Crystal, Symmetry, Method, Shear modulus [GPa]
orthorhombic Rb8As2Te, #71, ML-r2SCAN+rVV10, 7